These calculated values have been blurred a little, so none is exact

beta-Si3N4, O_i-O_i associate by approximate HSE06 (remark: O_i–O_i(-4) may not be converged; O_i–O_i can rearrange into a lower defect; the host may rearrange around O_i(-2)) => E_bind (n-type limit, E_F = E_c, positive = bound) -1.1 eV
cubic Sc2O3 (Ia-3, no. 206), V_O-Al_Sc associate by approximate HSE06 => E_bind (Fermi level at the host's own trapped hole's level, positive = bound) 0.29 eV
wurtzite GaN, F_i-S_N associate by approximate HSE06 (remark: the host may rearrange around S_N–F_i(+2)) => (0/2+) transition level above the valence band 0.28 eV
alpha-Al2O3, Y_Al-Ge_Al associate by approximate HSE06 (remark: Ge_Al–Y_Al(-3) may not be converged; some electrons of Ge_Al–Y_Al(-3) may be the host's own; some electrons of Ge_Al(-3) may be the host's own) => E_bind (Ge_Al′′′ + Y_Al× → (Ge_Al–Y_Al)′′′, positive = bound) 1.08 eV
h-BN, H_i-N_B associate by approximate HSE06 (remark: the host may rearrange around N_B–H_i(-1)) => (2-/-) double acceptor level below the conduction band 0.75 eV
polar orthorhombic HfO2 (Pca2_1, no. 29), Ta_Hf-Sc_Hf associate by approximate HSE06 => (0/+) donor level above the valence band 0.73 eV
c-Si, F_i-C_i associate by approximate HSE06 => (-/0) acceptor level above the valence band 0.86 eV
bixbyite Y2O3, N_O-Ge_Y associate by approximate HSE06 => (0/+) donor level above the valence band 1.53 eV
zinc-blende ZnSe, Li_Zn-Al_Zn associate by approximate HSE06 => E_bind (E_F = E_v + E_g/2, positive = bound) 0.1 eV
quartz (SiO2) (P3_221, no. 154), V_O-N_O associate by approximate HSE06 (remark: N_O–v_O(0) has rearranged away from the named sites) => E_bind (neutral defects, positive = bound) 1.51 eV
GaSb (F-43m, no. 216), vacancy-mediated titanium diffusion on the gallium sublattice, zinc-blende, -2 charge state by approximate r2SCAN => E_mig for 3D diffusion 1.58 eV
zinc-blende InP (F-43m, no. 216), S_P-P_In associate by approximate HSE06 => E_bind (P_In× + S_P• → (P_In–S_P)•, positive = bound) 0.98 eV
alpha-quartz GeO2, V_Ge-Hf_Ge associate by approximate HSE06 (remark: v_Ge can rearrange into a lower defect) => E_bind (Hf_Ge× + V_Ge× → (Hf_Ge–V_Ge)×, positive = bound) 1.56 eV
β-Ga2O3, Li_Ga-Be_Ga associate by approximate HSE06 => (-/0) acceptor level above the valence band 1.42 eV
BAs (F-43m, no. 216), vacancy-mediated tin diffusion on the boron sublattice, zinc-blende, -2 charge state by approximate HSE06 (remark: The r2SCAN search in 216 sites also met a path whose top is at only about 3.6 eV) => E_mig for 3D diffusion 4.14 eV
ordered Hf0.5Zr0.5O2 (Pc, no. 7), V_O-Sc_Hf associate, an ordered alloy by approximate HSE06 => (-/0) acceptor level above the valence band 4.57 eV
hexagonal La2O3 (P-3m1), vacancy of O next to interstitial H by approximate HSE06 (remark: the atom fills the vacancy) => E_bind (V_O•• + H_i′ → (V_O–H_i)•, positive = bound) 1.66 eV
4H-SiC, C_i-Mg_Si associate by approximate HSE06 (remark: Mg_Si–C_i(+2) can rearrange into a lower defect; Mg_Si–C_i can rearrange into a lower defect) => E_bind (Mg_Si× + C_i•• → (Mg_Si–C_i)••, positive = bound) 2.4 eV
In2O3 (Ia-3, no. 206), antimony interstitial migration, bixbyite, +3 charge state by approximate r2SCAN (remark: In r2SCAN a form with the displaced host atom further from the guest, or the host further rearranged, lies up to 0.4 eV below the lowest compact form) => E_mig for 3D diffusion 1.42 eV
zinc-blende AlAs, V_As-V_Al associate by approximate HSE06 (remark: v_Al can rearrange into a lower defect) => E_bind (neutral defects, positive = bound) 2.48 eV
zincite (ZnO), In_Zn-Ag_Zn associate by approximate HSE06 => E_bind (p-type limit, E_F = E_v, positive = bound) 0.09 eV
CaF2 (Fm-3m), Si migration by the interstitial mechanism, fluorite-type, charge 0 by approximate r2SCAN => E_mig for 3D diffusion 0.47 eV
TaC (Fm-3m, no. 225), vacancy-mediated boron diffusion on the carbon sublattice, rock-salt by approximate r2SCAN => E_mig for 3D diffusion 4.25 eV
LaAlO3 (R-3c, no. 167), carbon interstitial migration, rhombohedral, -2 charge state by approximate r2SCAN => E_mig for 3D diffusion 2.06 eV
2H-WS2, V_W center by approximate HSE06 => (2-/-) double acceptor level above the valence band 0.92 eV
monoclinic ZrO2, O_i-Hf_Zr associate by approximate HSE06 => (2-/0) transition level above the valence band 2.17 eV
CuAu-I ordered In0.5Ga0.5As, Zn_Ga-S_As associate, an ordered alloy by approximate HSE06 => E_bind (neutral defects, positive = bound) 1.53 eV
rutile TiO2 (P42/mnm), Nb on Ti's site next to a vacancy of Ti by approximate HSE06 (remark: sensitive to the host's soft mode) => E_bind (Nb_Ti• + V_Ti′′′′ → (Nb_Ti–V_Ti)′′′, positive = bound) 0.64 eV
AlN (P6_3mc, no. 186), sulfur interstitial migration, wurtzite, neutral by approximate HSE06 => E_mig for 3D diffusion 1.02 eV
cubic GaAs, Li_i-In_Ga associate by approximate HSE06 => E_bind (In_Ga× + Li_i• → (In_Ga–Li_i)•, positive = bound) -0.24 eV
zinc-blende Si0.5Ge0.5, F_i-C_Si associate, an ordered alloy by approximate HSE06 (remark: C_Si–F_i(+1) can rearrange into a lower defect; C_Si(0) can rearrange into a lower defect; F_i(+1) can rearrange into a lower defect; F_i can rearrange into a lower defect) => E_bind (C_Si× + F_i• → (C_Si–F_i)•, positive = bound) 0.55 eV
HfSiO4 (I4_1/amd, no. 141), phosphorus interstitial migration, zircon-type, -1 charge state by approximate r2SCAN => migration energy barrier along the [0 0 1] direction 1.14 eV